These calculated values have been blurred a little, so none is exact

Within approximate HSE06, Si on Hf's site next to W on Hf's site in monoclinic HfO2 in P21/c (remark: some electrons of Si_Hf–W_Hf(-3) may be the host's own) is found to have a charge transition level (-3/-4) below the conduction band minimum of 0.26 eV. Within approximate HSE06, the first-neighbour pair formed by the Ge-on-Zr substitution and substitutional Sr on the Zr site in monoclinic ZrO2 (remark: the host may rearrange around Ge_Zr–Sr_Zr(0)) is found to have a transition level below conduction band (0/-2) of 3.62 eV. A single O vacancy paired with the O monovacancy at nearest-neighbour distance in cubic Sc2O3 was studied in approximate HSE06, where its +1/0 transition level relative to the CBM (downward) equals 1.04 eV. The Ge_La-V_O complex in hexagonal La2O3 was studied in approximate HSE06, where its transition level below conduction band (+1/-1) equals 1.07 eV. P on C's site next to interstitial F in 4H-SiC in P63mc was studied in approximate HSE06 (remark: P_C–F_i(+2) is lower with its parts further apart), where its ε(+2/0) measured down from the conduction band edge equals 3.12 eV.